Estimates, from a fitted model

Table. ML-estimated band gap [eV].
Sr$_5$Bi$_{14}$O$_{26}$: 2.80
BaNiH$_4$: 2.21
CsCa$_{0.98}$Sc$_{0.02}$Cl$_3$: 7.80
InSn0.05Ga0.95S3: 2.73
Ba$_{0.8}$Cu$_{0.2}$O: 2.02
Yb5Si3MoO12: 1.84
Na2Al0.1Fe0.9O4: 1.55
MgIr$_{1.4}$Ru$_{0.6}$O$_6$ (P4$_2$/mnm, #136): 0.26
Ba$_2$Zn$_{0.95}$Ag$_{0.05}$S$_3$: 3.07
calcium disulfide (CaS$_2$): 2.66
Ga$_{0.97}$Al$_{0.03}$As: 1.46
Rb$_2$VCu$_2$S$_4$: 1.83
Cs3Sb2Br6.13I2.87: 2.26
Cs$_3$GdS$_8$Sb$_2$ (C2/c, #15): 2.24
Al$_{0.995}$S$_{0.9751}$Te$_{0.0199}$B$_{0.01}$: 2.83
RbSrPS$_4$: 3.89
ZnAgO2 (R-3m): 1.27
BaNiH$_6$I$_4$O$_{15}$: 3.41
Tl$_2$Pd$_3$S$_6$O$_{18}$: 2.35
K$_3$Nb$_2$AsS$_{11}$: 2.06
Ga0.94In0.06P: 2.24
Ca$_2$Cu(YO$_3$)$_2$: 2.48
Sn4H26N12O15 (P-1): 4.63
Li$_6$NiY$_4$O$_{10}$: 3.95